# Estimates from a network trained on simulations for real and hypothetical materials (not simulated directly)

At the ML-r²SCAN+rVV10 level, Ca3HgBi4Cl4O8 (No. 62) (remark: without LO-TO splitting) shows a top zone-centre optical mode of 628 cm-1.
According to ML-r²SCAN, SmV2O6(IO3) (No. 57) (remark: without LO-TO splitting) has a top zone-centre optical mode of 1018 cm-1.
At the ML-r²SCAN+rVV10 level, Cs4Fe4SeS7 (No. 147) (remark: without LO-TO splitting) shows a top zone-centre optical mode of 398 cm-1.
According to ML-r²SCAN, NaCa3FeH9 (No. 62) (remark: without LO-TO splitting) has a top zone-centre optical mode of 1668 cm-1.